Estimates for ideal, clean interfaces

Q: What does ML-predicted r²SCAN+rVV10 give for tetragonal Ta3B2(111) covered by TiSi2(010) [Cmcm]?
A: The work of separation (WoS) is 4.27 J m⁻².

Q: What does ML-predicted r²SCAN+rVV10 give for cubic SrMg(100) covered by hexagonal Tb(10-10)?
A: The work of separation (WoS) is 1.76 J m⁻².

Task: estimate the ML-predicted r²SCAN+rVV10 result for F-43m ZnS(111)A on R-3m Sb2Te3(0001).
Answer: work of separation (WoS) 0.26 J m⁻²

Task: estimate the ML-predicted r²SCAN+rVV10 result for tetragonal Hf2Si(211) covered by rock-salt ErAs(100).
Answer: work of separation (WoS) 1.99 J m⁻²